Task: estimate the ML-HSE06 result for a substitutional F impurity at the Se site (F_Se) in Mg₂ZnSeS₂ [No. 36] (remark: further charges may be stable).
Answer: transition level ε(+/0) measured from the VBM 2.91 eV

Task: estimate the ML-HSE06 result for interstitial H in Sc6SeO12 [R-3] (remark: further charges may be stable).
Answer: transition level ε(+/0) measured from the VBM 3.11 eV

Q: What does ML-HSE06 give for a substitutional P impurity at the S site (P_S) in potassium amidosulfate [No. 57] (remark: further charges may be stable)?
A: The transition level ε(+/0) measured from the VBM is 1.28 eV.

Task: estimate the ML-HSE06 result for a substitutional Mn impurity at the vanadium site (Mn_V) in scandium orthovanadate [No. 141] (remark: further charges may be stable).
Answer: transition level ε(+/0) measured from the VBM 1.30 eV